Predictions of a model fitted to DFT for possibly hypothetical materials (not first-principles results):

Task: estimate the ML-r2SCAN+rVV10 result for In(101) on CaSnO3(001) (orthorhombic perovskite structure) (remark: this method failed a lab check).
Answer: contact angle 16 degrees

Task: estimate the ML-r2SCAN+rVV10 result for Ir(001) on B-ended W2B(001) (CuAl2 structure) (remark: this method failed a lab check).
Answer: contact angle 55 degrees

Task: estimate the ML-r2SCAN+rVV10 result for the interface between Au(001) and WO2(100) (remark: this method failed a lab check).
Answer: contact angle 93 degrees

Task: estimate the ML-r2SCAN+rVV10 result for the interface between Zn(0001) and MgF2(100) (remark: this method failed a lab check).
Answer: contact angle 125 degrees

Q: What does ML-r2SCAN+rVV10 give for the interface between Rh(111) and MoB(112) (remark: this method failed a lab check)?
A: The contact angle is 36 degrees.

Q: What does ML-r2SCAN+rVV10 give for the interface between Bi(0001) and C54-type TiSi2(001) (remark: this method failed a lab check)?
A: The contact angle is 0 degrees.

Q: What does ML-r2SCAN+rVV10 give for the interface between Ru(0001) and Ti-terminated CaTiO3(010) (remark: this method failed a lab check)?
A: The contact angle is 116 degrees.

Q: What does ML-r2SCAN+rVV10 give for the interface between Nb(110) and YF3(010) (remark: this method failed a lab check)?
A: The contact angle is 138 degrees.

Task: estimate the ML-r2SCAN+rVV10 result for the interface between RuAl(110) and CuAlO2(01−12) (remark: this method failed a lab check).
Answer: contact angle 115 degrees

Task: estimate the ML-r2SCAN+rVV10 result for the interface between Rh(111) and Ti-terminated Ti2GaC(0001) (remark: this method failed a lab check).
Answer: contact angle 0 degrees

Task: estimate the ML-r2SCAN+rVV10 result for RuAl(110) on MoO2(010) (tugarinovite structure) (remark: this method failed a lab check).
Answer: contact angle 101 degrees

Task: estimate the ML-r2SCAN+rVV10 result for La(001) on BP(110) (zinc blende structure) (remark: this method failed a lab check).
Answer: contact angle 1 degrees

Task: estimate the ML-r2SCAN+rVV10 result for Rh(111) on SnO2-ended BaSnO3(001) (cubic perovskite structure) (remark: this method failed a lab check).
Answer: contact angle 104 degrees

Task: estimate the ML-r2SCAN+rVV10 result for the interface between AgMg(110) and N-terminated Ta2N(11−21) (remark: this method failed a lab check).
Answer: contact angle 52 degrees

Q: What does ML-r2SCAN+rVV10 give for the interface between Pd(001) and TiC(001) (remark: this method failed a lab check)?
A: The contact angle is 55 degrees.

Q: What does ML-r2SCAN+rVV10 give for the interface between Cd(0001) and BeO(11−20) (remark: this method failed a lab check)?
A: The contact angle is 98 degrees.

Q: What does ML-r2SCAN+rVV10 give for the interface between Ni(111) and CdF2(110) (remark: this method failed a lab check)?
A: The contact angle is 120 degrees.

Q: What does ML-r2SCAN+rVV10 give for the interface between Y(0001) and Li2SiO3(100) (remark: this method failed a lab check)?
A: The contact angle is 105 degrees.

Q: What does ML-r2SCAN+rVV10 give for the interface between Pb(111) and LiNbO3(11−20) (remark: this method failed a lab check)?
A: The contact angle is 101 degrees.

Task: estimate the ML-r2SCAN+rVV10 result for the interface between Ca(001) and HfSi2(101) (remark: this method failed a lab check).
Answer: contact angle 0 degrees

Task: estimate the ML-r2SCAN+rVV10 result for Rh(111) on Ti2N(110) (anti-rutile structure) (remark: this method failed a lab check).
Answer: contact angle 42 degrees

Q: What does ML-r2SCAN+rVV10 give for the interface between CoAl(110) and ZnO(10−10) (remark: this method failed a lab check)?
A: The contact angle is 109 degrees.

Task: estimate the ML-r2SCAN+rVV10 result for Pt(001) on ZrSi(210) (FeB structure) (remark: this method failed a lab check).
Answer: contact angle 16 degrees

Q: What does ML-r2SCAN+rVV10 give for the interface between Ni(111) and Al-terminated Ti2AlC(0001) (remark: this method failed a lab check)?
A: The contact angle is 44 degrees.